Throughout this document, values are a machine-learned model's estimates of what the named functional would produce, not calculations or measurements. Some random noise has been added.

In this work, the neutral-state binding energy for a defect pair in zinc-blende AlAs with the Re-on-Al substitution next to substitutional Sb on the As site at the estimated HSE06 level is about 0.5 eV.
If estimated HSE06 is used for bixbyite Y2O3 with one Mo atom in an interstitial position sitting right next to the Hf_Y substitutional defect, the resulting defect-pair binding energy (all species neutral, positive for attraction) is 0.8 eV.
Here the neutral complex binding energy for substitutional Ta on the Hf site next to an extra Na atom between lattice sites in HfO2 (Pca21) is given by estimated HSE06 as 1.1 eV.
Based on estimated HSE06, the defect-pair binding energy (all species neutral, positive for attraction) for Bi at a site normally held by Al directly beside an empty Al lattice site in AlAs (F-43m) is estimated at about 2.8 eV.
The estimated HSE06 prediction for the neutral complex binding energy of Au at a site normally held by N and an empty O lattice site in adjacent positions in the orthorhombic Si2N2O lattice is 2.8 eV.
When AlAs (F-43m) with one Cu atom in an interstitial position sitting right next to one Nb atom in place of a host Al atom is treated with estimated HSE06, the binding energy (energy released when two neutral defects form a neutral pair) is about 0.39 eV.
The binding energy (separated minus paired, all defects neutral) obtained with estimated HSE06 for an extra N atom between lattice sites in the first coordination shell of Ru at an interstitial site in θ-Al2O3 is 4.9 eV.
Turning to a defect pair in zinc-blende ZnSe with substitutional Cr on the Zn site next to Co substituting for Zn (remark: all defects neutral), the estimated HSE06 pair binding energy amounts to 1.3 eV.
Here the pair binding energy (energy of the isolated neutral defects minus that of the neutral pair) for the nearest-neighbour pair of the W_i defect and Au substituting for C in C (Fd-3m) is given by estimated HSE06 as 4.2 eV.
As for bulk 2H-WSe2 with an extra Na atom between lattice sites sitting right next to the S_Se substitutional defect, the defect-pair binding energy (all species neutral, positive for attraction) with estimated HSE06 comes out at 0.61 eV.
